ML-r²SCAN predicts that SrMnPdSi2 (P42/mmc, #131) has an unscreened Drude plasma energy of 2.93 eV.
ML-r²SCAN predicts that Y3CPN (P-3m1) has an unscreened Drude plasma energy of 3.07 eV.